Estimates for ideal, clean interfaces

According to ML-estimated r2SCAN+rVV10, F-43m BN(100) on Fm-3m CsF(110) has an interfacial work of separation of 0.6 J/m2.
According to ML-estimated r2SCAN+rVV10, Ce(111) deposited on C-terminated Ti3AlC(001) (remark: this method has passed no lab check, and failed one on pairs that react) has an interfacial work of separation of 2.7 J/m2.